Machine-learning estimates, not calculations

| formula | functional | remark | interfacial work of separation [J m⁻²] |
|---|---|---|---|
| Ta$_{3}$N$_{5}$ (001)/PbTi$_{3}$O$_{7}$ (100) junction | ML-predicted r2SCAN+rVV10 | - | 1.59 |
| Ti$_{2}$GaN (10$\bar{1}$0)/LaMg$_{3}$ (110) junction | ML-predicted r2SCAN+rVV10 | - | 1.74 |
| Fm-3m Rh(100) on P-3m1 Co2AlSi2(01-11) | ML-predicted r2SCAN+rVV10 | - | 5.22 |
| Fd-3m YNi2(110) on P63/mmc TaS2(0001) | ML-predicted r2SCAN+rVV10 | - | 2.63 |
| Fm-3m Ni(110) on Cmcm YGe3(001) | ML-predicted r2SCAN+rVV10 | - | 3.45 |
| CuScO$_{2}$ (10$\bar{1}$0)/Ga$_{2}$AsP (100) [zincblende (110)] junction | ML-predicted r2SCAN+rVV10 | - | 0.53 |
| Hf (10$\bar{1}$0)/AuSn$_{4}$ (010) junction | ML-predicted r2SCAN+rVV10 | - | 2.73 |
| P213 PtAl(110) on R-3c AlF3(10-14) | ML-predicted r2SCAN+rVV10 | this method failed a lab check: work of separation | 1.29 |
| Mo (110)/Fe$_{3}$O$_{4}$ (100) junction | ML-predicted r2SCAN+rVV10 | - | 3.27 |
| Pm-3m HfRu(110) on Fm-3m Xe(110) | ML-predicted r2SCAN+rVV10 | this method failed a lab check: work of separation | 0.18 |
| PtGe (001)/ZrGeO$_{4}$ (103) junction | ML-predicted r2SCAN+rVV10 | this method failed a lab check: work of separation | 1.36 |
| Co (0001) in contact with rhombohedral MoB2-type MoB$_{2}$ (01$\bar{1}$2) | ML-predicted r2SCAN+rVV10 | this method has passed no lab check, and failed one on pairs that react | 3.74 |
| bcc W (100)/Cu$_{15}$Si$_{4}$ (100) junction | ML-predicted r2SCAN+rVV10 | - | 4.54 |
| BaS$_{3}$ (100)/Bi$_{2}$O$_{2}$Se (112) junction | ML-predicted r2SCAN+rVV10 | - | 0.39 |
| HoHg (100)/Pd$_{4}$Se (001) junction | ML-predicted r2SCAN+rVV10 | - | 4.35 |
| P6/mmm TaB2(10-12) on I41/amd YPO4(110) | ML-predicted r2SCAN+rVV10 | this method failed a lab check: work of separation | 1.1 |
| Ti$_{3}$AlC (110)/Cu$_{2}$GeS$_{3}$ (010) junction | ML-predicted r2SCAN+rVV10 | this method failed a lab check: work of separation | 3.78 |
| Sc(0001) on MoO2(−101) (tugarinovite structure) | ML-predicted r2SCAN+rVV10 | this method has passed no lab check, and failed one on pairs that react | 3.96 |
| Al(111) on Re-ended ReB2(0001) (rhenium diboride structure) | ML-predicted r2SCAN+rVV10 | this method has passed no lab check, and failed one on pairs that react | 4.78 |
| Ru (0001) in contact with anti-CdI2-type Ta$_{2}$C (0001) | ML-predicted r2SCAN+rVV10 | this method has passed no lab check, and failed one on pairs that react | 6.14 |
| MoGe$_{2}$ (001)/Ni$_{3}$Sn$_{4}$ (100) junction | ML-predicted r2SCAN+rVV10 | - | 2.8 |
| Pm-3m YPd3(100) on P-31m Ta2N(11-2-1) | ML-predicted r2SCAN+rVV10 | - | 3.94 |
| Li$_{3}$PO$_{4}$ (101)/InGaO$_{3}$ (11$\bar{2}$0) junction | ML-predicted r2SCAN+rVV10 | - | 1.09 |
| BaGeO$_{3}$ (001)/SnSe (100) [Pnma] junction | ML-predicted r2SCAN+rVV10 | - | 0.5 |